CaMgCo10Cu8 in Cm was studied in ML-r²SCAN, where its volume-normalised absorption cross-section of a small spherical particle in water over 700–1350 nm equals 4.4 μm²/μm³.

A neutral vacant scandium site in cubic ScSi in P2₁3, cubic (scandium-rich environment) was studied in ML-r²SCAN, where its energy of formation with atoms fixed at their unrelaxed positions equals 3.5 eV.

Within ML-r²SCAN, Cs2ZnCdAs2O6 in P2 is found to have a formation energy with SOC of -1.6 eV per atom.

Within ML-r²SCAN+rVV10, tetragonal KTl₂BSe₃ in I-4, tetragonal is found to have an electron effective mass along c of 0.7 m0.